Calculated results with some random noise added

- HfO2 [P21/c], -3 state of vacancy-assisted Ta on Hf sites (with V_Hf), monoclinic: approximate r2SCAN kinetic barrier to long-range diffusion (along [0 0 1]) 3.21 eV
- AlAs, Sc_Al–V_Al pair in charge state -3, zinc-blende: approximate r2SCAN migration enthalpy (in all three dimensions) 1.69 eV
- α-quartz SiO2, C_O + V_O complex with charge 0, unpaired electrons: 2: approximate r2SCAN (remark: The r2SCAN search in the smaller supercell gave a path whose top lies 0.2 eV above this path's highest saddle in that same cell) migration energy (in all three dimensions) 4.51 eV